## tetragonal Cr4Ga (space group I4/m, no. 87), (001) surface
ML-BEEF-vdW, on RPBE's structures results
adsorption energy of N by BEEF-vdW: -1.9 eV

## rhombohedral Ti2CGe (space group R-3m, no. 166), (01-12) surface
ML-RPBE results
adsorption energy of OH by RPBE: -0.8 eV

## monoclinic Ca3InSb3 (space group P21/c, no. 14), (100) surface
an ML model of the study of adsorption in HSE06 (starting from r2SCAN+rVV10's structures) results
adsorption energy of CO by HSE06: -0.3 eV

## rhombohedral HoSi6Se8 (space group R-3, no. 148), (01-12) surface
ML-r2SCAN results
adsorption energy of H by r2SCAN: -0.4 eV

## cubic Ba2AlTaO6 (space group Fm-3m, no. 225), (110) surface
an ML model of the study of adsorption in HSE06+D4 (starting from r2SCAN's structures) results
adsorption energy of F by HSE06+D4: 0.0 eV

## cubic HoNi7O12 (space group Im-3, no. 204), (110) surface
ML-r2SCAN results
adsorption energy of OOH by r2SCAN: 3.4 eV

## rhombohedral TlHf5As4 (space group R-3m, no. 166), (0001) surface
ML-RPBE results
adsorption energy of OH by RPBE: -1.8 eV

## cubic BaSrCuWO6 (space group F-43m, no. 216), (100) surface
ML-RPBE results
adsorption energy of N by RPBE: 2.1 eV

## rhombohedral Hf8C5 (space group R-3m, no. 166), (01-12) surface
ML-RPBE results
adsorption energy of H by RPBE: -0.9 eV

## ScHf3Si4 (space group Pmm2), (001) surface
ML-RPBE results
adsorption energy of Cl by RPBE: -2.0 eV

## orthorhombic Ca2Pt3Al5 (space group Cmc21, no. 36), (100) surface
an ML model of the study of adsorption in HSE06+D4 (starting from r2SCAN+rVV10's structures) results
adsorption energy of H by HSE06+D4: -0.6 eV

## monoclinic Sb2Te5 (space group P2/c, no. 13), (110) surface
ML-r2SCAN results
adsorption energy of OH by r2SCAN: 0.8 eV

## tetragonal La5SbTe4 (space group I4/m, no. 87), (110) surface
ML-RPBE results
adsorption energy of OOH by RPBE: 2.0 eV

## orthorhombic Ta2CrC6 (space group C222, no. 21), (101) surface
ML-RPBE results
adsorption energy of N by RPBE: -0.4 eV

## cubic InN, (110) surface
ML-RPBE results
adsorption energy of O by RPBE: 2.1 eV

## rhombohedral Y3Ni2Rh7 (space group R-3m, no. 166), (11-20) surface
an ML model of the study of adsorption in HSE06 (starting from r2SCAN's structures) results
adsorption energy of Cl by HSE06: -2.4 eV

## orthorhombic YZn2Ge (space group Cmcm, no. 63), (010) surface
ML-r2SCAN results
adsorption energy of H by r2SCAN: -0.2 eV

## tetragonal TiPd7 (space group I4/mmm, no. 139), (301) surface
an ML model of the study of adsorption in HSE06 (starting from r2SCAN's structures) results
adsorption energy of H by HSE06: -0.7 eV

## cubic Ba2CaRuO6 (space group Fm-3m, no. 225), (111) surface
ML-RPBE results
adsorption energy of C by RPBE: 3.1 eV

## Fe2Zn2C (space group P-3m1), (01-13) surface
ML-r2SCAN results
adsorption energy of C by r2SCAN: 2.6 eV

## tetragonal Na3La3HfCo12SbP12 (space group P4/mmm, no. 123), (102) surface
ML-r2SCAN results
adsorption energy of H2O by r2SCAN: -0.9 eV

## orthorhombic Zr3V3AgPd2 (space group Fddd, no. 70), (011) surface
ML-RPBE results
adsorption energy of H by RPBE: -0.8 eV

## orthorhombic BaMgPt (space group Pnma, no. 62), (100) surface
ML-BEEF-vdW, on RPBE's structures results
adsorption energy of H by BEEF-vdW: -0.4 eV

## MgTi2S4 (space group Fd-3m), (331) surface
ML-RPBE results
adsorption energy of N by RPBE: 0.1 eV

## orthorhombic Cu5Ga6 (space group Immm, no. 71), (112) surface
an ML model of the study of adsorption in HSE06 (starting from r2SCAN's structures) results
adsorption energy of F by HSE06: -0.4 eV

## MgBi2Zn (space group Fm-3m), (331) surface
ML-r2SCAN results
adsorption energy of H by r2SCAN: 0.2 eV

## orthorhombic Ba2ZrO4 (space group Pbam, no. 55), (010) surface
an ML model of the study of adsorption in HSE06 (starting from r2SCAN's structures) results
adsorption energy of F by HSE06: 0.4 eV

## trigonal Ba6Fe23 (space group P3m1, no. 156), (10-10) surface
ML-RPBE results
adsorption energy of H by RPBE: -0.5 eV

## LiCaSb (space group Pnma), (101) surface
an ML model of the study of adsorption in HSE06+D4 (starting from r2SCAN's structures) results
adsorption energy of S by HSE06+D4: -1.7 eV

## Sc2SiBSe (space group P63/mmc), (10-12) surface
an ML model of the study of adsorption in HSE06 (starting from r2SCAN+rVV10's structures) results
adsorption energy of S by HSE06: -2.7 eV

## Pt3Bi2S2 (space group I213), (110) surface
ML-RPBE results
adsorption energy of H by RPBE: -0.4 eV

## hexagonal LaPd5 (space group P6/mmm, no. 191), (11-20) surface
an ML model of the study of adsorption in HSE06 (starting from r2SCAN's structures) results
adsorption energy of NH3 by HSE06: -1.0 eV